Estimates for ideal, clean interfaces

We ran surrogate r²SCAN+rVV10 on Ba(110) in contact with quartz-structured SiO₂(0001) (remark: this method failed a lab check: a work of adhesion's change between two substrates) and found that its ideal work of separation is 0.4 J m⁻².
When Fd-3m YPt2(100) on Fm-3m ScS(100) is calculated with surrogate r²SCAN+rVV10, the ideal work of separation is 1.9 J m⁻².
When Fm-3m Th(100) on Pm-3m ScRh3(100) is calculated with surrogate r²SCAN+rVV10, the ideal work of separation is 4.8 J m⁻².
We ran surrogate r²SCAN+rVV10 on a Ni₂Ge(001)/Lu₂O₃(110) junction (remark: this method failed a lab check: work of separation) and found that its ideal work of separation is 2.1 J m⁻².
When Ce(001) in contact with NiGe(111) is calculated with surrogate r²SCAN+rVV10 (remark: this method has passed no lab check, and failed one on pairs that react), the ideal work of separation is 3 J m⁻².
We ran surrogate r²SCAN+rVV10 on a BaNb₇O₉(001)/Hf(101̄1) junction and found that its ideal work of separation is 2.8 J m⁻².
We ran surrogate r²SCAN+rVV10 on Fm-3m HfN(100) on P63/mmc PdTe(10-11) and found that its ideal work of separation is 1.9 J m⁻².
When a K₂Se(111)/rhombohedral InSe(0001) junction is calculated with surrogate r²SCAN+rVV10, the ideal work of separation is 0.2 J m⁻².